Machine-learning estimates, not calculations

According to ML-estimated r2SCAN+rVV10, NbPd3(112) with a TmAu(100) overlayer has a work of separation (WoS) of 3.38 J m-2.